YNa₂TlBr₆ in R3, rhombohedral, (21̄1̄3) facet by ML-r²SCAN+rVV10 -> E_surf 0.26 J m⁻²
Hf3Ni9Ge2Pd4 in Pmc21, (100) surface by ML-r2SCAN meta-GGA -> E_surf 1.93 J m⁻²
Ga8Al8GeSn3Sb8Te4 in P222, (011) surface by ML-r²SCAN+rVV10 -> E_surf 0.74 J m⁻²
LiCd2AlSiAs4 in C2, (021) surface by ML-r2SCAN meta-GGA -> E_surf 0.63 J m⁻²
Nb₂RaO₆ in P2₁/c, monoclinic, (111) facet by ML-r2SCAN meta-GGA -> E_surf 0.80 J m⁻²
Ir₇Ni in Fm3̄m, cubic, (221) facet by ML-r²SCAN+rVV10 -> E_surf 3.12 J m⁻²
TaLa₃Si₄ in Pm, monoclinic, (001) facet by ML-r2SCAN meta-GGA -> E_surf 0.98 J m⁻²
PdCoSi in P-62m, (10-10) surface by ML-r2SCAN meta-GGA -> E_surf 1.86 J m⁻²